Estimates for ideal, clean interfaces

formula  method  remark  interfacial work of separation [J/m²]
Cu2GeTe3(101)/Ba4Sb2O(001) stack  ML-r2SCAN+rVV10  this method failed a lab check: work of separation  0.89
Ni3Sn4(100)/BiNbO4(100) stack  ML-r2SCAN+rVV10  this method failed a lab check: work of separation  1.43
Fm-3m Rh(100) on Fm-3m CoO(100)  ML-r2SCAN+rVV10  this method failed a lab check: work of separation  1.77
Au(100)/HgCdO2(11-1) stack  ML-r2SCAN+rVV10  this method failed a lab check: work of separation  1.24
I4/mcm Ni2B(211) on I4/mmm NbPd3(101)  ML-r2SCAN+rVV10  -  4.64
I4/mcm Mo5Si3(100) on P2/c ScTaO4(010)  ML-r2SCAN+rVV10  this method failed a lab check: work of separation  1.33
ZnTe(110)/SrBiO3(010) stack  ML-r2SCAN+rVV10  -  1.11
Ni3B(010)/Fe2O3(0001) stack  ML-r2SCAN+rVV10  this method failed a lab check: work of separation  3.04